Crystal & Functional & Remark & Result \\
\hline
CoAl(110)/SrF$_{2}$(110) interface & ML-r2SCAN+rVV10 with HSE06 band edges & - & Φ$_{Bn}$ 3.42 eV \\
amorphous lanthanum silicon oxynitride (Si/(La+Si) = 0.26, N/(N+O) = 0.41) & ML-r2SCAN with HSE06's shift & a learned potential made the glass; this method failed a lab check & predicted E$_{g}$ (Tauc) 3.30 eV \\